| Compound | Space group | Functional | Bulk modulus B [GPa] |
|---|---|---|---|
| triclinic Ba10Sn9H4O26 | P1, #1 | ML-r²SCAN | 82 |